# Surrogate-model predictions for known or invented materials

Calculations on Cr1 Nb6 O24 V3 in R3, rhombohedral with ML-r2SCAN+U yield a shear modulus of 45.2 GPa.